According to ML-r2SCAN+rVV10 with HSE06 band edges, O incorporated on the S sublattice (O_{S}) in GaS (P-6m2) (at the chemical potential limit most favorable to the defect) (remark: further charges may be stable) has a midgap formation energy of 0.70 eV.
According to ML-r2SCAN, LaRu2Si (Cmcm) has a formation enthalpy of -0.63 eV atom⁻¹.
According to ML-r2SCAN, Pt3Ga/diamond(111) has an interface energy of 3.50 J/m².
According to ML-DD-RSH-CAM, W incorporated on the Ta sublattice (W_{Ta}) in RbTaO3 (C2/m) (remark: further charges may be stable) has an ε(0/+) − E_v of 4.67 eV.
At the ML-r2SCAN+rVV10 level, Ga(010) on LaAlO3(10−10) (rhombohedral perovskite structure) (remark: this method failed a lab check) shows an ideal work of separation (W_sep) of 0.90 J/m².
According to ML-r2SCAN, ZnScLaO4 (R3m) has an isotope-pure κ_ph at room temperature, averaged over directions (BTE, r2SCAN) of 5.5 W/(m·K).
According to ML-r2SCAN+rVV10, C12H11N3 (P21) has a formation enthalpy of 0.03 eV atom⁻¹.
According to ML-r2SCAN, the (10-3) surface of Pb4NiMn3O12 (P-1) has an ionization potential of 5.30 eV.
According to ML-r2SCAN+rVV10 with HSE06 band edges, the Imma Zn2SnO4(010) [spinel (110)]/P4mm BaTiO3(210) heterojunction has a valence-band offset (Zn2SnO4 minus BaTiO3) of -0.26 eV.
At the ML-r2SCAN+rVV10 with HSE06 band edges level, the F-43m ZnTe(111)B/Ibam SiSe2(010) heterojunction shows a valence-band offset (ZnTe minus SiSe2) of 1.95 eV.
At the ML-r2SCAN level, ScUTiC2 (P4/mmm) shows a room-temperature resistivity of 48 μΩ·cm.
According to ML-r2SCAN+U, CuSc2FeO6 (P1) (remark: without LO-TO splitting) has a highest-frequency Γ mode without LO–TO splitting of 624 cm-1.
According to ML-r2SCAN+U, Nd8CuNi3O16 (Cm) has a G-modulus of 60 GPa.
According to ML-r2SCAN, Ca2MoO5 (C2) has a r2SCAN high-frequency relative permittivity of 3.49.
According to ML-r2SCAN and r2SCAN+rVV10, Li4H12BKO12Ba (P1) has an ε_inf of 2.40.
At the ML-r2SCAN level, Gd3Lu2Ga3O12 (Ia-3d) shows a bulk modulus K of 158 GPa.